Machine-learning estimates for real and hypothetical materials

With ML-r2SCAN+D4, we obtain for Zr<sub>2</sub>TeO<sub>6</sub> [P2<sub>1</sub>/c, No. 14] (remark: without LO-TO splitting) a highest-frequency Γ mode without LO–TO splitting of 775 1/cm.

With ML-r²SCAN, we obtain for Y<sub>2</sub>Se<sub>2</sub>O [Cmcm, No. 63] (remark: without LO-TO splitting) a highest-frequency Γ mode without LO–TO splitting of 528 1/cm.

Calculations on Na<sub>3</sub>PuO<sub>4</sub> [Cmmm, No. 65] with ML-r2SCAN+U (remark: without LO-TO splitting) yield a highest-frequency Γ mode without LO–TO splitting of 605 1/cm.

With ML-HSEsol, we obtain for Ba<sub>3</sub>Na<sub>3</sub>Bi<sub>2</sub>B<sub>3</sub>S<sub>12</sub> [P-1, No. 2] (remark: without LO-TO splitting) a highest-frequency Γ mode without LO–TO splitting of 923 1/cm.